Every entry in this file is a machine-learned estimate of what the listed functional would return, not a calculated or measured result. Some random noise has been added.

This section concerns Ge (Fd-3m) containing the Hf_i defect attached to a vacant site bordered by four Al in substitutional positions, whose trap binding energy (last interstitial only, all species neutral, positive if trapped) in estimated HSE06 is 1.45 eV.
The estimated HSE06 data give the sequential binding energy (energy with which the preformed neutral cluster holds one further neutral interstitial) for the Cr_i defect attached to a complex of one vacancy and four Sb on adjoining lattice sites in silicon as 1.1 eV.
The estimated HSE06 functional places the neutral-state binding energy for Ge (Fd-3m) containing a substitutional Cu atom and C at a site normally held by Ge as nearest neighbours at 0.8 eV.
Modelling a single Nb atom replacing Ge directly beside the Pt interstitial in SiGe (F-43m) with estimated HSE06, one finds that the pair binding energy (energy of the isolated neutral defects minus that of the neutral pair) is 2.7 eV.
For the nearest-neighbour configuration of the F_i defect and the Na interstitial in silicon, we find the estimated HSE06 binding energy (cost of moving the two defects far apart, all species neutral) to be 0.99 eV.
Estimated HSE06 puts the neutral binding energy (referenced to the two isolated neutral defects, positive if pairing is favoured) for a complex of a single Co atom replacing Si and Nb on the Si sublattice at nearest-neighbour separation in Si at about 2.65 eV.
Using estimated HSE06, we find that the overall cluster binding energy (all species neutral, positive when more stable than the fully separated parts) for a vacancy decorated with two S and one Sb on adjacent substitutional sites in germanium is 6.0 eV.
Estimated HSE06 | interstitial Ti attached to a vacancy decorated with four In on adjacent substitutional sites in germanium (remark: all defects neutral) | interstitial trapping energy | about 1.4 eV
Checked the estimated HSE06 pairwise binding energy for the F_i defect next to substitutional W on the Ge site in germanium (remark: all defects neutral) and got 1.7 eV.
Within estimated HSE06, the pairwise binding energy for Cd on the Si sublattice with substitutional Ta on the Si site as its nearest neighbour in SiGe (F-43m) (remark: all defects neutral) comes to about 1.03 eV.
With exchange and correlation described by estimated HSE06, the total neutral-cluster binding energy for a vacancy whose nearest neighbours include two Si and two Se in Ge is 4.5 eV.
The estimated HSE06 number for the neutral-interstitial binding energy of a vacant site bordered by one S in substitutional positions in Ge with the Co_i defect attached is 3.4 eV.
Next is a pair of adjacent defects in SiGe, ordered as zinc blende (the real alloy is random) comprising Al substituting for Si and interstitial Cr, where estimated HSE06 puts the pair binding energy (neutral charge states, negative if unbound) at about 1.3 eV.
The value we adopt for the estimated HSE06 binding energy (energy released when two neutral defects form a neutral pair) of Cd at a site normally held by Ge and substitutional Te on the Ge site on neighbouring sites in germanium is 2.1 eV.
According to estimated HSE06, the binding energy (cost of moving the two defects far apart, all species neutral) for a single Sc atom replacing Ge next to a vacancy on the Ge sublattice in SiGe, ordered as zinc blende (the real alloy is random) equals 3.06 eV.
For interstitial W added to a complex of one vacancy and four P on adjoining lattice sites in Ge (Fd-3m), the sequential binding energy (energy with which the preformed neutral cluster holds one further neutral interstitial) at the estimated HSE06 level of theory is 3.4 eV.
[estimated HSE06] The neutral-pair binding energy for a vacancy left by a missing Si atom directly beside the W_Ge substitutional defect in SiGe (F-43m) is 2.1 eV.
